# ML estimates (not calculations)

Q: What does ML-DFT-r2SCAN give for CoCuZr (space group #63)?
A: The shear elastic modulus is 58 GPa.

Q: What does ML-DFT-r2SCAN give for the (131) surface of GdNiGe3 (space group Cmmm)?
A: The vacuum work function is 4.0 eV.

Q: What does ML-r2SCAN+rVV10 give for amorphous W83As17 oxide (remark: a learned potential made the glass)?
A: The density (d) is 5.2 g/cm3.

Q: What does ML-DFT-HSE06 give for Bi-site vanadium in AgBi2ClS3 (space group #11) (remark: further charges may be stable)?
A: The charge-state transition level (0/+1) referenced to the VBM is 0.3 eV.

Q: What does ML-RPBE give for a (210)-oriented surface of BiIrMg (space group #216)?
A: The RPBE adsorption energy of O is 0.1 eV.

Q: What does ML-DFT-r2SCAN give for Cu7Ga2HgRh7Se17 (space group #166)?
A: The bulk elastic modulus is 92 GPa.

Task: estimate the ML model of a dielectric-dependent hybrid with spin–orbit coupling result for PbZr0.5Ti0.5O3/LaYO3 on LaInO3(001) (remark: this method failed a lab check).
Answer: conduction band offset (LaYO3 relative to PbZr0.5Ti0.5O3) 2.9 eV

Task: estimate the ML-DFT-HSE06 result for Zn3CuPd4F16 (space group P-1).
Answer: estimated band gap 3.2 eV

Task: estimate the ML-DFT-r2SCAN result for Ag and Al on each other's sites in AgAlO2 (space group #166) (charge: 0).
Answer: site-exchange energy for two neighboring atoms 7.7 eV

Task: estimate the ML-r2SCAN+rVV10 with HSE06 band edges result for the H interstitial (H_i) in AsGa2Sb (space group #122) (in the growth that favours it most) (remark: further charges may be stable).
Answer: defect formation energy with EF halfway between the VBM and CBM 2.0 eV

Task: estimate the ML-DFT-HSE06 result for a (120)-oriented surface of AsGePt (space group #14) (from the bulk band edges).
Answer: IP 5.1 eV

Q: What does ML-DFT-r2SCAN give for a VSi/amorphous Al2O3 stack (remark: a learned potential made the glass; this method failed a lab check)?
A: The EWF is 4.2 eV.